{"compound": "Zn(0001) on Si-ended CoSi(111) (FeSi structure)", "method": "ML-r2SCAN+rVV10", "separation between the metal and substrate slabs [Å]": 1.37}
{"compound": "FV4W3", "space_group": "Pmmm", "method": "ML-r2SCAN meta-GGA", "S-wave velocity V_S [km/s]": 2.70}
{"compound": "hexagonal GaAuHf", "space_group": "P-6m2", "method": "ML-r2SCAN meta-GGA", "interband part of Im ε(ω) at a photon energy of 5 eV": 10.8}
{"compound": "monoclinic Ir3YLa3", "space_group": "C2", "method": "ML-r2SCAN+rVV10", "rms Fermi velocity ⟨v_F²⟩^(1/2) [×10⁵ m/s]": 3.23}